Estimates, from a fitted model

For each compound: ML-estimated static dielectric constant; ML-estimated energy of formation [eV/atom]; ML-estimated volume per atom [Å³]; ML-estimated bandgap [electron volts]
Hg$_{2}$B$_{5}$BrO$_{9}$: 8.3, -2.1, 11.67, 3.77
Cs$_{3}$Be$_{4}$Re$_{3}$O$_{16}$: 8.2, -2.2, 15.65, 3.18
MnBi$_{6}$Te$_{2}$O$_{16}$ [C2]: 28.6, -1.4, 14.21, 2.23
SmNaSiO$_{4}$: 11.2, -3.3, 12.90, 6.19
Ba$_{2}$EuFeAsO$_{3}$ [P4/nmm]: 18.8, -2.4, 19.89, 0.51
Mg$_{4}$P$_{2}$O$_{9}$: 6.1, -3.0, 11.25, 8.04
DyO$_{13}$TaTc$_{2}$Ti: 17.6, -2.4, 14.74, 2.57
thulium tantalate (TmTaO$_{4}$): 16.8, -3.6, 12.04, 5.08
CaSbO$_{2}$N [I4/mcm]: 14.1, -1.7, 15.09, 2.62
AgNbZnS$_{4}$: 15.0, -0.8, 20.8, 1.55
Ba$_{2}$Pr$_{0.75}$Y$_{0.25}$NbCe$_{0.016}$O$_{6.032}$: 45.0, -3.4, 15.66, 3.84
In2ZnO4: 9.9, -1.9, 12.57, 3.07
gallium vanadate (GaVO$_{4}$) [I4$_{1}$/amd]: 12.9, -2.3, 11.41, 3.02
ZnZrS3: 22.3, -1.5, 21.4, 2.08
RbAs4BiO12: 12.9, -1.5, 14.29, 3.41
SmZrTaO$_{6}$: 30.1, -3.6, 12.93, 4.32
Sr$_{2}$Hf$_{2}$PtO$_{8}$: 15.6, -3.0, 13.22, 2.70
Cs$_{3}$BAs$_{2}$: 9.2, -0.47, 38.9, 1.90
KY(SeO$_{3}$)Cl$_{2}$: 6.6, -2.2, 22.1, 4.93
Ba3 Nb3 Nd1 O12 [R-3]: 39.9, -3.3, 14.60, 4.06
Ba$_{3}$LaAs$_{3}$O$_{12}$: 12.6, -2.6, 15.79, 5.02
SrHf$_{0.3}$Ti$_{0.7}$O$_{3}$: 133, -3.5, 12.43, 3.30
RbAl$_{3}$S$_{5}$: 8.3, -1.5, 24.5, 4.27
Ca$_{5}$Ta$_{1.6}$Nb$_{2.4}$S$_{15}$: 31.6, -1.6, 21.2, 1.39
CoWMoO$_{6}$: 19.0, -2.0, 11.00, 1.70
Nb$_{2}$ZnS$_{6}$: 20.5, -1.0, 20.5, 1.16
La2MgZrO6 [P21/c]: 25.3, -3.7, 13.14, 5.15
Ca$_{4}$Nb$_{2}$S$_{9}$: 15.4, -1.7, 23.1, 1.91
Li$_{1.99}$Se$_{0.08}$Te$_{0.92}$ [P2$_{1}$/c]: 8.7, -1.2, 22.5, 3.06
CdBr: 13.4, -0.80, 29.2, 2.69
Pd$_{0.95}$Y$_{0.05}$O$_{2}$: 19.2, -0.55, 10.82, 0.87
NiPI$_{5}$: 7.8, -0.21, 35.9, 1.68